Predictions of a model fitted to DFT for materials that may not exist

Task: estimate the ML-HSE06 + SOC result for the interface of In0.3125Al0.0625Ga0.625As with In0.6875Al0.3125P on a (001) InP substrate (remark: this method failed a lab check).
Answer: valence-band offset (In0.3125Al0.0625Ga0.625As minus In0.6875Al0.3125P) 0.52 eV

Task: estimate the ML-HSE06 + SOC result for GaSb/Zn0.625Cd0.375S0.0625Se0.625Te0.3125 on AlAs0.5Sb0.5(001) (remark: this method failed a lab check).
Answer: valence-band offset (GaSb minus Zn0.625Cd0.375S0.0625Se0.625Te0.3125) 1.27 eV

Q: What does ML-HSE06 + SOC give for the interface of gallium arsenide with Hg0.25Mg0.75S on a (001) GaAs substrate (remark: this method failed a lab check)?
A: The valence-band offset (GaAs minus Hg0.25Mg0.75S) is 1.76 eV.

Task: estimate the ML-HSE06 + SOC result for InAs/In0.3125Ga0.6875As0.3125Sb0.6875 on GaSb(001) (remark: this method failed a lab check).
Answer: valence-band offset (InAs minus In0.3125Ga0.6875As0.3125Sb0.6875) -0.47 eV